According to ML-DFT-r2SCAN, the (111) surface of pyrochlore samarium pyrogermanate (from the bulk band edges) (remark: 4f levels left out) has an ionization potential of 6.77 eV.
At the ML-r2SCAN+rVV10 level, the (001) surface of Sr21Sn9Bi3As (Pbcn) (from the bulk band edges) shows an ionization potential of 2.83 eV.
At the ML-DFT-HSE06 level, the (001) surface of AgFeMo2O8 (C2/c) (from the bulk band edges) shows an ionization potential of 7.83 eV.
According to ML-DFT-r2SCAN, the (100) surface of Mg2HfO4 (#62) (from the bulk band edges) has an ionization potential of 5.78 eV.
According to ML-DFT-HSE06, the (001) surface of NaH2AsO4·H2O (P21/m) (from the bulk band edges) has an ionization potential of 8.43 eV.
According to ML-DFT-HSE06, the (010) surface of Ga3TbN4 (#8) (from the bulk band edges) (remark: 4f levels left out) has an ionization potential of 4.82 eV.
According to ML-DFT-HSE06, the (10-11) surface of LaMoS3 (#148) (from the bulk band edges) has an ionization potential of 4.92 eV.
According to ML-DFT-HSE06, the (011) surface of Ba2CdAs2 (#72) (from the bulk band edges) has an ionization potential of 3.55 eV.
According to ML-DFT-r2SCAN, the (10-12) surface of AcInTeO6 (#163) (from the bulk band edges) has an ionization potential of 7.32 eV.
According to ML-DFT-HSE06, the (11-20) surface of CsSiAsTe (#186) (from the bulk band edges) has an ionization potential of 3.73 eV.
According to ML-r2SCAN+rVV10, the (110) surface of Hg2ZrS4 (#14) (from the bulk band edges) has an ionization potential of 6.15 eV.
At the ML-r2SCAN+U level, the (100) surface of Ge2MoO6 (P42/mnm) (from the bulk band edges) shows an ionization potential of 7.12 eV.
According to ML-DFT-HSE06, the (10-10) surface of SmF3 (P-3c1) (from the bulk band edges) (remark: 4f levels left out) has an ionization potential of 9.66 eV.
At the ML-DFT-HSE06 level, the (100) surface of rubidium tetrafluoroberyllate (#62) (from the bulk band edges) shows an ionization potential of 8.28 eV.
According to ML-DFT-r2SCAN, the (101) surface of NaCa2AlS4 (#121) (from the bulk band edges) has an ionization potential of 5.02 eV.
According to ML-DFT-HSE06, the (110) surface of CsTaB2O6 (#31) (from the bulk band edges) has an ionization potential of 6.96 eV.
According to ML-DFT-r2SCAN, the (100) surface of yttrium oxyhydroxide (#11) (from the bulk band edges) has an ionization potential of 5.27 eV.
At the ML-DFT-HSE06 level, the (100) surface of Sr3NdCuGeO7 (P4/ncc) (from the bulk band edges) (remark: 4f levels left out) shows an ionization potential of 3.67 eV.
At the ML-DFT-r2SCAN level, the (114) surface of Li2HgSiO4 (#121) (from the bulk band edges) shows an ionization potential of 6.29 eV.
At the ML-DFT-r2SCAN level, the (0001) surface of CdSb4Se7 (P-3m1) (from the bulk band edges) shows an ionization potential of 5.21 eV.
At the ML-DFT-r2SCAN level, the (10-11) surface of SrZn2F6 (#162) (from the bulk band edges) shows an ionization potential of 8.31 eV.
According to ML-DFT-HSE06, the (100) surface of Na2Zn2NiH6 (#62) (from the bulk band edges) has an ionization potential of 4.32 eV.
According to ML-DFT-HSE06, the (01-12) surface of La3InO6 (#146) (from the bulk band edges) has an ionization potential of 5.35 eV.
At the ML-DFT-HSE06 level, the (001) surface of Rb2ZnCl4 (Pnma) (from the bulk band edges) shows an ionization potential of 7.23 eV.